## amorphous La91Mg9 oxide
ML-r2SCAN+rVV10 results
remark: a learned potential made the glass
formation energy E_f: -3.58 eV atom⁻¹

## Ge20In6Sb22Se52 glass
ML-r2SCAN+rVV10 results
remark: a learned potential made the glass
formation energy E_f: -0.18 eV atom⁻¹

## Zr0.85Al0.08Hf0.07O1.96 glass
ML-r2SCAN+rVV10 results
remark: a learned potential made the glass
formation energy E_f: -3.64 eV atom⁻¹

## amorphous Mo78Ge22 oxide
ML-r2SCAN+rVV10 results
remark: a learned potential made the glass
formation energy E_f: -2.15 eV atom⁻¹

## amorphous Ge55Te45
ML-r2SCAN+rVV10 results
remark: a learned potential made the glass
formation energy E_f: 0.10 eV atom⁻¹

## amorphous Al65Si26Ti9 oxide
ML-r2SCAN+rVV10 results
remark: a learned potential made the glass
formation energy E_f: -3.13 eV atom⁻¹

## amorphous Ta59C29H12 at 1.882 g/cm³
ML-r2SCAN+rVV10 results
remark: a learned potential made the glass
formation energy E_f: -0.23 eV atom⁻¹

## Te0.48Hf0.3La0.22O1.89 glass
ML-r2SCAN+rVV10 results
remark: a learned potential made the glass
formation energy E_f: -2.44 eV atom⁻¹

## Zn0.48Ge0.28W0.24O1.76 glass
ML-r2SCAN+rVV10 results
remark: a learned potential made the glass
formation energy E_f: -1.86 eV atom⁻¹

## amorphous Ga56Mg44 oxide
ML-r2SCAN+rVV10 results
remark: a learned potential made the glass
formation energy E_f: -2.36 eV atom⁻¹

## Al0.41Si0.33La0.26OxNy glass (N/(N+O) = 0.5)
ML-r2SCAN+rVV10 results
remark: a learned potential made the glass
formation energy E_f: -2.31 eV atom⁻¹

## Ge0.68Sr0.32OxNy glass (N/(N+O) = 0.12)
ML-r2SCAN+rVV10 results
remark: a learned potential made the glass
formation energy E_f: -2.01 eV atom⁻¹

## Si0.93N0.07 glass (1.890 g/cc)
ML-r2SCAN+rVV10 results
remark: a learned potential made the glass
formation energy E_f: 0.27 eV atom⁻¹

## Nb0.84Ti0.16O2.42 glass
ML-r2SCAN+rVV10 results
remark: a learned potential made the glass
formation energy E_f: -2.90 eV atom⁻¹

## amorphous Sn56Zn27W17 oxide
ML-r2SCAN+rVV10 results
remark: a learned potential made the glass
formation energy E_f: -1.82 eV atom⁻¹

## amorphous Si91Sr5Al4 oxide
ML-r2SCAN+rVV10 results
remark: a learned potential made the glass
formation energy E_f: -3.01 eV atom⁻¹

## B27N58Zn15 glass
ML-r2SCAN results
remark: a learned potential made the glass
formation energy E_f: -0.72 eV atom⁻¹

## Ge30S42Sb17Te11 glass
ML-r2SCAN+rVV10 results
remark: a learned potential made the glass
formation energy E_f: -0.12 eV atom⁻¹

## glassy Fe77P11Ti12
ML-r2SCAN results
remark: a learned potential made the glass
formation energy E_f: -0.09 eV atom⁻¹

## amorphous La56Al16Ge15Zr13 oxide
ML-r2SCAN+rVV10 results
remark: a learned potential made the glass
formation energy E_f: -3.38 eV atom⁻¹

## Zn0.8Pb0.16W0.04O1.08 glass
ML-r2SCAN+rVV10 results
remark: a learned potential made the glass
formation energy E_f: -1.59 eV atom⁻¹

## glassy Co13Mo47Ni17Ti23
ML-r2SCAN results
remark: a learned potential made the glass
formation energy E_f: 0.09 eV atom⁻¹

## Ti0.46Ta0.28Y0.26O2.01 glass
ML-r2SCAN+rVV10 results
remark: a learned potential made the glass
formation energy E_f: -3.39 eV atom⁻¹

## Ge39S16Se45 glass
ML-r2SCAN+rVV10 results
remark: a learned potential made the glass
formation energy E_f: -0.19 eV atom⁻¹

## amorphous Al23Te77
ML-r2SCAN+rVV10 results
remark: a learned potential made the glass
formation energy E_f: -0.16 eV atom⁻¹

## Hf0.67Y0.33OxNy glass (N/(N+O) = 0.19)
ML-r2SCAN+rVV10 results
remark: a learned potential made the glass
formation energy E_f: -3.37 eV atom⁻¹

## glassy Co75Fe10Nb5Ta10
ML-r2SCAN results
remark: a learned potential made the glass
formation energy E_f: 0.07 eV atom⁻¹

## B52C6N42 glass (3.114 g/cc)
ML-r2SCAN+rVV10 results
remark: a learned potential made the glass
formation energy E_f: -0.70 eV atom⁻¹

## amorphous Sn45In34Si21 oxide
ML-r2SCAN+rVV10 results
remark: a learned potential made the glass
formation energy E_f: -2.01 eV atom⁻¹

## amorphous Al41Sc26Ba17Hf16 oxide
ML-r2SCAN+rVV10 results
remark: a learned potential made the glass
formation energy E_f: -3.48 eV atom⁻¹

## C-H glass (30 at.% H, balance C, 1.638 g/cc)
ML-r2SCAN+rVV10 results
remark: a learned potential made the glass
formation energy E_f: 0.25 eV atom⁻¹

## Y0.53Hf0.39Zr0.08OxNy glass (N/(N+O) = 0.44)
ML-r2SCAN+rVV10 results
remark: a learned potential made the glass
formation energy E_f: -2.84 eV atom⁻¹